A fitted model's guesses (not simulated directly)

ML-r²SCAN with spin–orbit coupling run on CsKRe2O8 (P-3m1) finished: SOC-induced conduction-band spin splitting = 0.0 meV
ML-r²SCAN with spin–orbit coupling run on Tb(OH)2Cl (P21/m) finished: SOC-induced conduction-band spin splitting = 0.0 meV
ML-r²SCAN with spin–orbit coupling run on Sr₇Ca₇SnSe₇S₈ (Cm) finished: SOC-induced conduction-band spin splitting = 0.1 meV
ML-r²SCAN with spin–orbit coupling run on Mn₁₆H₁₅N₃O₃S (P1̄) finished: SOC-induced conduction-band spin splitting = 0.0 meV
ML-r²SCAN with spin–orbit coupling run on ScSi2GeN5 (Cm) finished: SOC-induced conduction-band spin splitting = 0.0 meV
ML-r²SCAN with spin–orbit coupling run on K₂CeBr₂Cl₄ (C2/m) finished: SOC-induced conduction-band spin splitting = 0.0 meV
ML-r²SCAN with spin–orbit coupling run on K₂S₂ (potassium disulfide) (P6̄2m) finished: SOC-induced conduction-band spin splitting = 0.0 meV
ML-r²SCAN with spin–orbit coupling run on Ba₂GeS₃ (P3̄m1) finished: SOC-induced conduction-band spin splitting = 0.0 meV
ML-r²SCAN with spin–orbit coupling run on RaPb2HgF8 (P-1) finished: SOC-induced conduction-band spin splitting = 0.0 meV
ML-r²SCAN with spin–orbit coupling run on Gd₂Po₃ (Pbcn) finished: SOC-induced conduction-band spin splitting = 0.0 meV
ML-r²SCAN with spin–orbit coupling run on NaLi2BiCl6 (R-3) finished: SOC-induced conduction-band spin splitting = 0.0 meV
ML-r²SCAN with spin–orbit coupling run on LiPtSbF6 (P3) finished: SOC-induced conduction-band spin splitting = 45.9 meV
ML-r²SCAN with spin–orbit coupling run on rubidium copper scandium chloride RbCuScCl₆ (P3̄1c) finished: SOC-induced conduction-band spin splitting = 0.0 meV
ML-r²SCAN with spin–orbit coupling run on Fr2PBr5 (P4/n) finished: SOC-induced conduction-band spin splitting = 0.0 meV
ML-r²SCAN with spin–orbit coupling run on sodium silver aluminum fluoride NaAgAl₂F₈ (Amm2) finished: SOC-induced conduction-band spin splitting = 0.0 meV
ML-r²SCAN with spin–orbit coupling run on Na6Hg3Ge3S8O4 (P-6c2) finished: SOC-induced conduction-band spin splitting = 0.0 meV
ML-r²SCAN with spin–orbit coupling run on KGaP₂S₆ (P1̄) finished: SOC-induced conduction-band spin splitting = 0.0 meV
ML-r²SCAN with spin–orbit coupling run on Zr3H5N13O2 (C2/c) finished: SOC-induced conduction-band spin splitting = 0.0 meV
ML-r²SCAN with spin–orbit coupling run on LiHgOH (Pmma) finished: SOC-induced conduction-band spin splitting = 0.0 meV
ML-r²SCAN with spin–orbit coupling run on Ba₆Ag₂PoTeO₃F₄ (P2₁) finished: SOC-induced conduction-band spin splitting = 0.0 meV
ML-r²SCAN with spin–orbit coupling run on Nd₂(XeF₂)₅(AsF₆)₆ (C2/m) finished: SOC-induced conduction-band spin splitting = 0.0 meV
ML-r²SCAN with spin–orbit coupling run on Na₆Zn₃(AsO₄)₄ (I4̄3d) finished: SOC-induced conduction-band spin splitting = 0.0 meV
ML-r²SCAN with spin–orbit coupling run on RbGeC8BrF10 (Cm) finished: SOC-induced conduction-band spin splitting = 0.0 meV
ML-r²SCAN with spin–orbit coupling run on scandium indium fluoride ScInF₄ (Ama2) finished: SOC-induced conduction-band spin splitting = 0.0 meV